Approximate values from a learned model.

Calculations on non-crystalline Si0.57Al0.32Ca0.11O1.32N0.27 with ML-r2SCAN+rVV10 (remark: a learned potential made the glass) yield a Young's modulus of 106 GPa. With ML-r2SCAN+rVV10, we obtain for non-crystalline In35Ga9Se56 (at.%) (remark: a learned potential made the glass) a Young's modulus of 38 GPa. Calculations on amorphous Zn92Hf8 oxide with ML-r2SCAN+rVV10 (remark: a learned potential made the glass) yield a Young's modulus of 93 GPa. Calculations on amorphous Ni43Mg38Zr19 oxide with ML-r2SCAN+rVV10 (remark: a learned potential made the glass) yield a Young's modulus of 121 GPa. With ML-r2SCAN+rVV10, we obtain for amorphous Na82Si18 oxide (remark: a learned potential made the glass) a Young's modulus of 44 GPa. Calculations on non-crystalline Sn23Ge53Se24 (at.%) with ML-r2SCAN+rVV10 (remark: a learned potential made the glass) yield a Young's modulus of 51 GPa. Calculations on non-crystalline P2O5–Al2O3–B2O3–TiO2 (49.1 mol% P2O5, 13.2 mol% Al2O3, 13.2 mol% B2O3, 24.6 mol% TiO2) with ML-r2SCAN+rVV10 (remark: a learned potential made the glass) yield a Young's modulus of 59 GPa. With ML-r2SCAN+rVV10, we obtain for non-crystalline HfO2–Al2O3–SiO2 (48.8 mol% HfO2, 22 mol% Al2O3, 29.3 mol% SiO2) (remark: a learned potential made the glass) a Young's modulus of 125 GPa.